Properties predicted by machine learning for materials that may not exist (not simulated directly)

Task: estimate the ML-DFT-r2SCAN result for Ca2Ni4RuGe3 (space group P-4m2).
Answer: estimated Eg 0.0 eV